- Li4Cu3F10 (space group P-1): ML-r2SCAN+U density-of-states mass m_d* for holes 14.1 m_e
- trigonal BaNaY₃F₁₄ (space group No. 147): ML-r²SCAN density-of-states mass m_d* for holes 15.0 m_e
- orthorhombic CsY₂F₆ (space group No. 62): ML-r2SCAN+U density-of-states mass m_d* for holes 8.8 m_e
- monoclinic C₁₀H₄Sr₂O₉ (space group No. 15): ML-r2SCAN+rVV10 density-of-states mass m_d* for holes 9.4 m_e
- trigonal NbCu₆RuO₈ (space group No. 151): ML-r²SCAN density-of-states mass m_d* for holes 8.0 m_e
- SrAl2As2 (space group P2/m): ML-r²SCAN density-of-states mass m_d* for holes 0.63 m_e
- monoclinic K₂MgNp₂Se₆ (space group No. 12): ML-r2SCAN+rVV10 density-of-states mass m_d* for holes 10.4 m_e
- orthorhombic calcium bromide (space group No. 58): ML-r2SCAN+rVV10 density-of-states mass m_d* for holes 3.02 m_e
- triclinic Cs₂AlCoAs₂HBr (space group No. 2): ML-r2SCAN+rVV10 density-of-states mass m_d* for holes 4.3 m_e
- monoclinic AgF₅ (space group No. 15): ML-r²SCAN density-of-states mass m_d* for holes 7.8 m_e
- Mn3ZnBi2Te3O18 (space group P321): ML-r2SCAN+U density-of-states mass m_d* for holes 3.74 m_e
- P16H20O2 (space group P-1): ML-r2SCAN+rVV10 density-of-states mass m_d* for holes 4.0 m_e
- KScW2O8 (space group P-3m1): ML-r²SCAN density-of-states mass m_d* for holes 8.3 m_e
- triclinic CuHgBrCl₃ (space group No. 1): ML-r2SCAN+U+rVV10 density-of-states mass m_d* for holes 5.5 m_e
- monoclinic KCuP₂Se₅ (space group No. 14): ML-r2SCAN+rVV10 density-of-states mass m_d* for holes 4.2 m_e
- tetragonal Ba₃MnO₅ (space group No. 140): ML-r2SCAN+U density-of-states mass m_d* for holes 5.8 m_e
- triclinic Ba₂Ce₂Te₇SeCl₂O₂₂ (space group No. 2): ML-r²SCAN density-of-states mass m_d* for holes 18.9 m_e
- orthorhombic NaGeO₃ (space group No. 51): ML-r2SCAN+rVV10 density-of-states mass m_d* for holes 7.2 m_e
- Ge7H3AgN2O2S (space group P21/c): ML-r2SCAN+rVV10 density-of-states mass m_d* for holes 2.55 m_e
- monoclinic LiPbF₅ (space group No. 8): ML-r²SCAN density-of-states mass m_d* for holes 14.0 m_e
- tetragonal Hg₃BeTe₄ (space group No. 121): ML-r2SCAN+rVV10 density-of-states mass m_d* for holes 0.83 m_e
- BaSn2O3 (space group P1): ML-r2SCAN+rVV10 density-of-states mass m_d* for holes 1.57 m_e
- orthorhombic Mg₃Se₂S (space group No. 38): ML-r²SCAN density-of-states mass m_d* for holes 2.44 m_e
- triclinic BaH₄As₂O₆ (space group No. 2): ML-r2SCAN+rVV10 density-of-states mass m_d* for holes 7.9 m_e
- tetragonal BeAl₂GeN₄ (space group No. 121): ML-r²SCAN density-of-states mass m_d* for holes 3.47 m_e
- monoclinic C₅HBrIO₃S (space group No. 14): ML-r2SCAN+rVV10 density-of-states mass m_d* for holes 4.9 m_e
- monoclinic S₂₂H₁₄Br₂F₄Y₆O₂Zn (space group No. 5): ML-r2SCAN+rVV10 density-of-states mass m_d* for holes 4.9 m_e
- triclinic Sn₂₃H₂₇N₃O₃Se (space group No. 1): ML-r2SCAN+rVV10 density-of-states mass m_d* for holes 2.28 m_e
- rhombohedral Na₂ScGaBr₆ (space group No. 146): ML-r2SCAN+rVV10 density-of-states mass m_d* for holes 2.70 m_e
- C30H32N2O8 (space group P-1): ML-r2SCAN+rVV10 density-of-states mass m_d* for holes 8.7 m_e
- tetragonal CaTlBO₄ (space group No. 82): ML-r²SCAN density-of-states mass m_d* for holes 12.3 m_e
- monoclinic Na₂In₂Sb₇As (space group No. 11): ML-r²SCAN density-of-states mass m_d* for holes 0.99 m_e